| formula | space group | functional | effective hole mass [mₑ] |
|---|---|---|---|
| Ac6MoO12 | R-3, #148 | ML-r²SCAN | 4.6 |